Calculated results with some random noise added

compound, space group, case, functional, remark, result
diamond (carbon), -, nearest-neighbor v_C–v_C pair, approximate HSE06, -, transition level below conduction band (+2/+1) 5.22 eV
hexagonal gallium(III) nitride, -, nearest-neighbor Li_Ga–Al_Ga pair, approximate HSE06, -, transition level above valence band (+1/0) 0.22 eV
monoclinic HfO2, P21/c, F on O's site next to interstitial N, approximate HSE06, F_O–N_i(-2) can rearrange into a lower defect; F_O–N_i can rearrange into a lower defect, transition level above valence band (0/-2) 3.45 eV
α-aluminium oxide, -, nearest-neighbor Zr_Al–F_O pair, approximate HSE06, some electrons of F_O–Zr_Al(-3) may be the host's own, binding energy (positive if they attract) (F_O(-1) + Zr_Al(-1) + e⁻ → F_O–Zr_Al(-3)) 2.57 eV
m-zirconium oxide, -, nearest-neighbor v_O–La_Zr pair, approximate HSE06, -, binding energy (positive if they attract) (La_Zr(-1) + v_O(0) → La_Zr–v_O(-1)) 0.28 eV
indium gallium zinc oxide, "P2/m, no. 10", "nearest-neighbor Hf_In–F_O pair, ordered alloy phase", approximate HSE06, -, binding energy (positive if they attract) (Fermi level at the conduction band's bottom) -0.01 eV
4H-carborundum, -, "interstitial Mg (Mg_i) diffusion, q=+2", approximate r2SCAN, -, migration barrier (within the (0 0 1) plane) 2.79 eV
monoclinic gallia, -, nearest-neighbor N_O–F_O pair, approximate HSE06, -, binding energy (positive if they attract) (between neutral defects) 2.45 eV
diamond cubic elemental silicon, -, nearest-neighbor Si_i–Se_Si pair, approximate HSE06, Se_Si–Si_i(0) has rearranged away from the named sites, binding energy (positive if they attract) (Se_Si(0) + Si_i(0) → Se_Si–Si_i(0)) 3.61 eV
rhombohedral perovskite lanthanum aluminum oxide, -, nearest-neighbor H_i–Mg_Al pair, approximate HSE06, -, binding energy (positive if they attract) (Mg_Al(-1) + H_i(-1) → Mg_Al–H_i(-2)) 0.34 eV
rutile germanium oxide, -, "interstitial N (N_i) diffusion, q=+1", approximate HSE06, -, migration barrier (in all three dimensions) 0.47 eV
hafnium zirconate, "Pc, no. 7", "Sr_Hf, ordered alloy phase", approximate HSE06, the host may rearrange around Sr_Hf(+1), transition level above valence band (+1/0) 0.91 eV